These notes report only estimates from a machine-learned model of what the named methods would give, not calculations or measurements. Some random noise has been added.

Checked the ML-r2SCAN+rVV10 impurity-modified work of separation for NiAl(110)/CrB-type VB(101) with 0.58 ML of B between film and substrate (remark: this method has passed no lab check, and failed one on pairs that react) and got 3.6 J/m².
This section concerns a film of Au(111) on baddeleyite-type HfO2(-111) with a sheet density of 9.2e14 S atoms per cm² at the interface (remark: this method failed a lab check: a work of adhesion's change between two substrates), whose relaxed film-substrate work of separation in ML-r2SCAN+rVV10 is 0.65 J/m².
In the ML-r2SCAN description of a layer of Rh(111) on a substrate of FeSi-type CoSi(001) with P at 0.40 monolayer coverage sandwiched between them (remark: not checked against measurements), the work of adhesion (energy per area to part the interface into relaxed surfaces, leaving the impurity where the energy is lower) is about 1.8 J/m2.
For reference, the ML-r2SCAN+rVV10 work of separation (relaxed, with the impurity staying on whichever surface gives the lower energy) for the Pt(111)/andalusite-type Al2SiO5(001) stack with H at an areal density of 12.3 nm^-2 between the layers (remark: this method failed a lab check: a work of adhesion's change between two substrates) is 0.79 J/m2.
According to ML-r2SCAN, the work of separation for the W(110)/SiO2(0001) (quartz structure) boundary decorated with S at 9.7 atoms per nm² (remark: not checked against measurements) equals 0.2 J/m².
For an interface holding 5.1 atoms of B per square nanometre between Pt(111) and corundum-type Al2O3(0001) (remark: not checked against measurements), the ML-r2SCAN interfacial work of separation is 2.1 J/m2.
Entry for the interface between TiN(001) and molybdenum disilicide-type WSi2(001) containing B at an areal density of 7.3 nm^-2 (remark: this method has passed no lab check, and failed one on pairs that react): ML-r2SCAN+rVV10 interfacial work of separation = 2.2 J/m2.
The short answer is that the ML-r2SCAN+rVV10 film-substrate work of separation (including relaxation, with the impurity remaining on the surface where it is more stable) for TiN(001)/ε-TaN-type TaN(11-20) with 7.7e14 S atoms per square centimetre between film and substrate (remark: this method has passed no lab check, and failed one on pairs that react) is about 0.5 J/m².
Based on ML-r2SCAN+rVV10, the relaxed separation energy per unit area for the Pd(111)/ζ-Fe2N-type Mo2C(111) stack with C at a coverage of 0.40 ML between the layers (remark: this method has passed no lab check, and failed one on pairs that react) is estimated at about 3.0 J/m².
According to ML-r2SCAN, the relaxed separation work for the K(110)/MnP-type PtSi(210) stack with 5.5e14 atoms/cm² of Ti between the layers (remark: not checked against measurements) equals 0.6 J/m2.
In this work, the relaxed work of adhesion for TiO2-ended cubic perovskite-type SrTiO3(001) coated with Ta(110), with 3/4 ML of Cr at the boundary (remark: this method failed a lab check: a work of adhesion's change between two substrates) at the ML-r2SCAN+rVV10 level is 2.49 J/m2.
The work of separation (relaxed, with the impurity staying on whichever surface gives the lower energy) for Nb(110) bonded to Pb-ended tetragonal perovskite-type PbTiO3(100) with S at 0.22 monolayer coverage in between (remark: not checked against measurements), according to ML-r2SCAN, is 0.0 J/m².
Estimated relaxed work of separation for the Al(001)-on-corundum-type Al2O3(0001) interface carrying 2.0 atoms of F per square nanometre (remark: not checked against measurements) (ML-r2SCAN): 0.89 J/m².
Using ML-r2SCAN+rVV10, we find that the separation energy per unit area (after relaxation, impurity kept on the side that minimizes the energy) for the interface between Al(111) and CrB-type TaB(111) containing 3.1 B atoms per square nanometre (remark: this method has passed no lab check, and failed one on pairs that react) is about 3.0 J/m².
